Surrogate-model predictions

Task: estimate the estimated r²SCAN+rVV10 result for cubic RuAl(100)/hexagonal MoSe<sub>2</sub>(0001) (remark: this method failed a lab check: work of separation).
Answer: work of separation 2.02 J/m²

Task: estimate the estimated r²SCAN+rVV10 result for orthorhombic LaRh(010)/cubic BAs(110) (remark: this method failed a lab check: work of separation).
Answer: work of separation 1.57 J/m²

Q: What does estimated r²SCAN+rVV10 give for cubic YB<sub>12</sub>(110)/orthorhombic Ti<sub>3</sub>B<sub>4</sub>(001)?
A: The work of separation is 4.83 J/m².

Q: What does estimated r²SCAN+rVV10 give for tetragonal Zr<sub>2</sub>Si(101)/β-BaCu<sub>4</sub>S<sub>3</sub>(010) (remark: this method failed a lab check: work of separation)?
A: The work of separation is 1.81 J/m².

Q: What does estimated r²SCAN+rVV10 give for Fddd RuAl2(001) on P-3m1 Sm2O2S(0001)?
A: The work of separation is 1.35 J/m².

Task: estimate the estimated r²SCAN+rVV10 result for P4mm PbTiO3(100) on I41/a ZrGeO4(112).
Answer: work of separation 1.12 J/m²

Task: estimate the estimated r²SCAN+rVV10 result for hexagonal NbSi<sub>2</sub>(0001)/C15 MgCu<sub>2</sub>(111).
Answer: work of separation 4.17 J/m²

Task: estimate the estimated r²SCAN+rVV10 result for cubic ErSb(100)/cubic GeTe(110) (remark: this method failed a lab check: work of separation).
Answer: work of separation 0.62 J/m²

Task: estimate the estimated r²SCAN+rVV10 result for tetragonal PdHg(101)/rhombohedral ZnPtF<sub>6</sub>(01-12) (remark: this method failed a lab check: work of separation).
Answer: work of separation 0.75 J/m²

Task: estimate the estimated r²SCAN+rVV10 result for cubic TmMg(110)/orthorhombic Rh<sub>2</sub>O<sub>3</sub>(100) (remark: this method failed a lab check: work of separation).
Answer: work of separation 4.87 J/m²

Task: estimate the estimated r²SCAN+rVV10 result for the tungsten carbide-structured MoC(10−11)/Co(0001) interface (remark: this method has passed no lab check, and failed one on pairs that react).
Answer: work of separation 4.01 J/m²

Q: What does estimated r²SCAN+rVV10 give for hexagonal NbN(10-10)/rhombohedral La<sub>4</sub>Ti<sub>3</sub>O<sub>12</sub>(0001) (remark: this method failed a lab check: work of separation)?
A: The work of separation is 0.77 J/m².

Q: What does estimated r²SCAN+rVV10 give for cubic CdF<sub>2</sub>(110)/M'-GdTaO<sub>4</sub>(001)?
A: The work of separation is 1.49 J/m².

Task: estimate the estimated r²SCAN+rVV10 result for cubic Mg<sub>2</sub>Sn(110)/orthorhombic Rb<sub>2</sub>PtS<sub>2</sub>(001).
Answer: work of separation 0.28 J/m²

Q: What does estimated r²SCAN+rVV10 give for bcc Nb(100)/fluorite CaF<sub>2</sub>(111) (remark: this method failed a lab check: work of separation)?
A: The work of separation is 0.91 J/m².

Q: What does estimated r²SCAN+rVV10 give for hexagonal NbSe<sub>2</sub>(0001)/tetragonal SrHCl(001) (remark: this method failed a lab check: work of separation)?
A: The work of separation is 0.23 J/m².

Task: estimate the estimated r²SCAN+rVV10 result for the rutile-structured RuO<sub>2</sub>(110)/CuAu(101) interface (remark: this method has passed no lab check, and failed one on pairs that react).
Answer: work of separation 1.52 J/m²

Q: What does estimated r²SCAN+rVV10 give for the litharge-structured PbO(001)/Pt(001) interface (remark: this method failed a lab check: a work of adhesion's change between two substrates)?
A: The work of separation is 1.42 J/m².

Task: estimate the estimated r²SCAN+rVV10 result for bcc Mo(100)/hexagonal AuSn(0001).
Answer: work of separation 3.41 J/m²

Task: estimate the estimated r²SCAN+rVV10 result for Fd-3m LuRh2(111) on P6/mmm ScB2(11-20).
Answer: work of separation 4.28 J/m²

Q: What does estimated r²SCAN+rVV10 give for fcc Au(110)/tetragonal Cu<sub>2</sub>ZnGeSe<sub>4</sub>(101) (remark: this method failed a lab check: work of separation)?
A: The work of separation is 1.32 J/m².

Task: estimate the estimated r²SCAN+rVV10 result for P-43m Cu3NbSe4(100) on I41/amd TiO2(112).
Answer: work of separation 0.5 J/m²

Q: What does estimated r²SCAN+rVV10 give for Pnma Ir2Si(100) on P21/c Bi2O3(10-1) (remark: this method failed a lab check: work of separation)?
A: The work of separation is 1.06 J/m².

Q: What does estimated r²SCAN+rVV10 give for fcc Pd(110)/tetragonal Cu<sub>2</sub>S(100) (remark: this method failed a lab check: work of separation)?
A: The work of separation is 1.93 J/m².

Task: estimate the estimated r²SCAN+rVV10 result for CsCl-type TmTl(110)/orthorhombic Ti<sub>9</sub>Se<sub>2</sub>(010).
Answer: work of separation 2.05 J/m²

Q: What does estimated r²SCAN+rVV10 give for cubic LuPd(110)/2H-AgAlO<sub>2</sub>(10-10) (remark: this method failed a lab check: work of separation)?
A: The work of separation is 2.02 J/m².

Task: estimate the estimated r²SCAN+rVV10 result for Fm-3m Ag(100) on C2/m CuAl(10-1).
Answer: work of separation 2.11 J/m²

Task: estimate the estimated r²SCAN+rVV10 result for Mn5Si3-type Y<sub>5</sub>Si<sub>3</sub>(0001)/orthorhombic RuGa<sub>2</sub>(001) (remark: this method failed a lab check: work of separation).
Answer: work of separation 2.61 J/m²

Q: What does estimated r²SCAN+rVV10 give for bcc Cs(100)/β-Zr<sub>2</sub>N<sub>2</sub>S(0001) (remark: this method failed a lab check: work of separation)?
A: The work of separation is 0.71 J/m².

Q: What does estimated r²SCAN+rVV10 give for bcc W(100)/wurtz-stannite Cu<sub>2</sub>CdSiSe<sub>4</sub>(010) (remark: this method failed a lab check: work of separation)?
A: The work of separation is 2.49 J/m².

Task: estimate the estimated r²SCAN+rVV10 result for TaN(10-10) (P-6m2)/CsCl-type PrHg(111).
Answer: work of separation 2.01 J/m²

Q: What does estimated r²SCAN+rVV10 give for tetragonal V<sub>3</sub>B<sub>2</sub>(110)/tetragonal Sn(100)?
A: The work of separation is 3.21 J/m².